Estimated by a model fitted to DFT

ML-predicted r2SCAN+rVV10 run on TbAs(100) [Fm3̄m] deposited on WS₂(0001) [P6₃/mmc] (remark: this method failed a lab check: work of separation) finished: interface separation energy = 0.4 J/m^2
ML-predicted r2SCAN+rVV10 run on Fd-3m ScNi2(100) on Fm-3m Rb2O(100) (remark: this method failed a lab check: work of separation) finished: interface separation energy = 2.1 J/m^2